Estimates for ideal, clean interfaces

According to estimated r²SCAN+rVV10, a film of cubic lead selenide (111) on monoclinic Ba$_2$Bi$_2$O$_5$ (10$\bar{1}$) has a W$_{sep}$ of 0.7 J m⁻².